Machine-learning estimates, not calculations

compound, symmetry, system, method, result
α-Al2O3, -, "interstitial Co atom, q = +2", ML-HSE06, rate-limiting migration barrier 3.07 eV
3C-SiC, -, S_C–V_C pair in charge state -2, ML-HSE06, energy barrier for diffusion (excluding formation) 4.15 eV
TiO2, P42/mnm, "diffusing Mn interstitials [+3], rutile", ML-r2SCAN, kinetic barrier to long-range diffusion 1.23 eV
Y3Al5O12, -, "interstitially diffusing N in charge state +1, garnet", ML-HSE06, energy barrier for diffusion (excluding formation) 1.5 eV
rock-salt ZrN, -, In on N moving with a neighbouring V_N, ML-predicted r2SCAN, hopping barrier for long-range diffusion 4.14 eV
GaN, P63mc, "Ag(i) [+1], wurtzite", surrogate HSE06, energy barrier for diffusion (excluding formation) 0.83 eV
BAs, F-43m, "Y migration by the vacancy mechanism, zinc-blende, on B's site, paired with a vacancy of B, charge -3", ML-r2SCAN, migration enthalpy 3.95 eV
TaC, Fm-3m, "Sn hopping via vacancies, rock-salt, on Ta's site, paired with a vacancy of Ta", surrogate r2SCAN, migration enthalpy 4.78 eV